To the reader: each result here is what a machine-learned model estimates the named functional would give, not a calculation or measurement. Some random noise has been added.

In this work, the segregation energy (negative when the best interface site is more stable than a site inside the semiconductor) for a single Mn interstitial at the Ta/Ge(110) interface (remark: an idealized interface) at the ML-predicted r2SCAN level is about -4.7 eV.
Checked the ML-predicted r2SCAN interfacial segregation energy for a single Na interstitial where NiGe meets Si(001) (remark: an idealized interface) and got -1.36 eV.
For a complex of Hf at an interstitial site and substitutional P on the O site at nearest-neighbour separation in rhombohedral LaAlO3, the neutral-pair binding energy expected from ML-predicted HSE06 is 5.18 eV.
The ML-predicted r2SCAN data give the segregation energy (energy change on moving the dopant from inside the semiconductor to its most stable interface site) for a single Zn interstitial at the interface that Si(110) forms with CuAl (relaxed from COD 9017528) (remark: an idealized interface) as about -2.6 eV.
For the complex binding energy (sum of the two neutral formation energies minus that of the neutral pair) of a complex of Hf occupying one Si site and a single Au interstitial at nearest-neighbour separation in Si, ML-predicted HSE06 yields 2.76 eV.
Modelling the Au interstitial at the interface that Ge(111) forms with Zr2Rh (relaxed from COD 1524522) (remark: an idealized interface) with ML-predicted r2SCAN, one finds that the segregation energy (energy change on moving the dopant from inside the semiconductor to its most stable interface site) is -2.8 eV.
Within the ML-predicted HSE06 approximation, the pair binding energy (neutral charge states, negative if unbound) for interstitial Nb directly beside one Hf atom in place of a host Cd atom in zinc-blende CdTe takes the value 1.6 eV.
With the ML-predicted HSE06 functional, the neutral complex binding energy for substitutional Pt on the Si site paired with the Te_Si substitutional defect at nearest-neighbour distance in silicon works out to 1.85 eV.
Modelling the vanadium interstitial taken up by the Si vacancy in silicon with ML-predicted HSE06, one finds that the pair binding energy (neutral charge states, negative if unbound) is about 3.2 eV.
For the Ir(111)/Nb2O5(110) (B-type pentoxide structure) interface after the addition of 5.4 S atoms per square nanometre (remark: this method failed a lab check: a work of adhesion's change between two substrates), the relaxed separation work (lower of the values for leaving the impurity on the film or on the substrate) expected from ML-predicted r2SCAN+rVV10 is 0.5 J/m2.
